Estimates, from a fitted model

# ML-estimated static dielectric constant; ML-estimated band-gap energy [eV]
Ta₀.₂Nb₀.₈AgO₃ | 209, 2.78
Ge₀.₂₅Zr₀.₂₅Pt₀.₂₅Sn₀.₂₂₅Si₀.₀₂₅O₂ | 14.2, 2.92
SrHf₀.₄Ti₀.₆O₃ | 79, 3.37
Yb₂BaO₄ | 20.8, 4.36
Hg₃Dy₂Br₂O₅ | 11.8, 2.91
HfRb₂O₃ | 10.3, 4.90
K2V2ZnN2O12 | 7.1, 2.85
NaTaZnO4 | 14.0, 4.08